Rough figures, taken from calculations and perturbed at random.

[approximate HSE06] The pair binding energy (neutral defects, positive means attraction) for O on P's site next to a vacancy of In in zinc-blende InP (F-43m) (remark: O_P–v_In can rearrange into a lower defect; v_In(0) can rearrange into a lower defect; the host may rearrange around v_In(0); v_In can rearrange into a lower defect) is about 2.33 eV.
According to approximate HSE06, the pair binding energy (neutral defects, positive means attraction) for a defect pair of substitutional Pt and substitutional Bi in c-Si equals about 1.05 eV.
Estimated pair binding energy (neutral defects, positive means attraction) for Na on Zn's site next to Na on Zn's site in zinc-blende ZnS (F-43m) (approximate HSE06): 1.4 eV.
Method: approximate HSE06; property: pair binding energy (neutral defects, positive means attraction); structure: a defect pair of Na substituting for Mg and Na substituting for Mg in MgO (Fm-3m); value: 0.5 eV.
According to approximate HSE06, the pair binding energy (neutral defects, positive means attraction) for a defect pair of the Ge vacancy and C substituting for Si in zinc-blende SiGe (an ordered alloy) (remark: C_Si–v_Ge(0) can rearrange into a lower defect; C_Si(0) can rearrange into a lower defect; v_Ge(0) can rearrange into a lower defect) equals 0.3 eV.
